Estimated by a model fitted to DFT

According to ML-r2SCAN+rVV10, TaN(10-10) (P-6m2) on a BaSnO3(100) substrate (remark: this method failed a lab check: work of separation) has a work of separation of 2.17 J/m².
According to ML-r2SCAN+rVV10, P63/mmc Hf(10-11) on P212121 KAs(010) (remark: this method failed a lab check: work of separation) has a work of separation of 1.56 J/m².
According to ML-r2SCAN+rVV10, the Na(110)/MoN(10−10) interface (remark: this method has passed no lab check, and failed one on pairs that react) has a work of separation of 1.36 J/m².
At the ML-r2SCAN+rVV10 level, CoGa(110) on a Sb2Se3(100) substrate (remark: this method failed a lab check: work of separation) shows a work of separation of 0.9 J/m².
At the ML-r2SCAN+rVV10 level, Ni2Si(001) on a SnNb2O6(100) substrate (remark: this method failed a lab check: work of separation) shows a work of separation of 1.22 J/m².
According to ML-r2SCAN+rVV10, Cr3Si(110) on a Sn(101) substrate has a work of separation of 3.65 J/m².
According to ML-r2SCAN+rVV10, P63/mmc Hf2S(0001) on P63/mcm Hf5Si3(0001) has a work of separation of 3.64 J/m².
At the ML-r2SCAN+rVV10 level, Pm-3m ErMg(110) on Fm-3m HfB12(110) shows a work of separation of 4.4 J/m².
At the ML-r2SCAN+rVV10 level, Mo2N(100) on a HfTe3(001) substrate shows a work of separation of 1.41 J/m².
At the ML-r2SCAN+rVV10 level, K2SnCl6(111) on a CaF2(111) substrate shows a work of separation of 0.35 J/m².
At the ML-r2SCAN+rVV10 level, LiTl(110) on a PdAs2(110) substrate shows a work of separation of 1.44 J/m².
At the ML-r2SCAN+rVV10 level, I41/amd ScVO4(101) on P42/mnm MgF2(110) shows a work of separation of 0.73 J/m².